Fe2GeO4 in Pnma | ML-r2SCAN+U and HSE06 | ε∞: 3.74
Tc3Ti/amorphous HfSiO4 | ML-r2SCAN (remark: a learned potential made the glass) | unrelaxed work of separation: 1.99 J/m2
Bi(0001)/TiSi-terminated Ti5Si3(0001) (Mn5Si3 structure) interface | ML-r2SCAN+rVV10 (remark: this method failed a lab check) | ideal work of separation: 1.28 J/m2
NbRh3 on Ge(110) | ML-r2SCAN with HSE06 band edges (remark: this method failed a lab check) | Schottky barrier Φn: 0.58 eV
3C-SiC(100) with a TiZn2 overlayer | ML-r2SCAN | interfacial energy: 1.74 J/m2
Fm-3m Pt(111) on Fm-3m ThO2(110), fit 3 | ML-r2SCAN+rVV10 (remark: this method failed a lab check) | ideal work of separation: 1.34 J/m2
Al0.67Si0.19Hf0.14Ox glass | ML-r2SCAN (remark: a learned potential made the glass) | εs: 8.8
TaNiMoIr in F-43m | ML-r2SCAN | formation energy from the elements: -0.23 eV per atom